Approximate values: calculated results with some random noise added.

The ΦBn shift that approximate r2SCAN (Ansatz, on VASP's structure) assigns to a-Ti₀.₅₀(Si,Ge)0.50/Si₀.₅Ge₀.₅ (wide contact sample 6, dopant: B on Ge, plane 2, site 6, NN: 3 Ge, 1 Si) is about -0.02 eV.
For B incorporated on Al or Ga sites at the AlAs/GaAs(001) heterojunction interface (1.56×10¹⁴ per cm²), we find the approximate r2SCAN partition energy in AlAs relative to GaAs to be about 0.27 eV.
When the V_Sn–Nb_Sn complex in cassiterite (stannic oxide) (remark: the host may rearrange around Nb_Sn–v_Sn(0); Nb_Sn–v_Sn can rearrange into a lower defect) is treated with approximate HSE06, the (0/-2) charge transition level above the VBM is about 1.7 eV.
For the segregation energy from bulk Si₀.₇₅Ge₀.₂₅ of Al in place of Ge or Si at the interface of Si0.75Ge0.25 on Si(001) (0.84×10¹⁴ per cm²) (remark: the alloy is an ordered stand-in), approximate r2SCAN yields about 0.15 eV.
This section concerns I41/amd HfSiO4(101) on P-4m2 AlGaAs2(112) [zincblende (110)], whose valence band offset Ev(HfSiO₄) − Ev(AlGaAs₂) in approximate r2SCAN+rVV10 with HSE06 band edges is -2.76 eV.
The approximate r2SCAN migration barrier Em in the [0 0 1] direction for interstitial Ca diffusion in rutile titania (charge state +2) (remark: The test that the top is a first-order saddle didn't settle) is about 1.61 eV.
For Se in a void on the film side of the a-Ti₀.₅₀Si₀.₅₀/Si interface (sample 1, site 2, coordinated by 2 Ti and 6 Si), the ΦBn shift expected from approximate r2SCAN (VASP, relaxed) is about 0.0 eV.
We consider P on Si's site next to P on Si's site in HfSiO4 (I41/amd) (remark: some electrons of P_Si–P_Si(-4) may be the host's own; P_Si–P_Si(-4) may not be converged; some electrons of P_Si–P_Si(-6) may be the host's own; P_Si–P_Si(-6) may not be converged; the host may rearrange around P_Si–P_Si(-6)), for which the approximate HSE06 (-4/-6) charge transition level below the CBM is 0.72 eV.
